Estimated by a model fitted to DFT

With ML-estimated HSE, we obtain for Ag on La's site next to C on La's site in hexagonal La2O3 (space group P-3m1) (remark: shallow levels aren't counted) an ε(2+/1+) − Ev of 0.62 eV.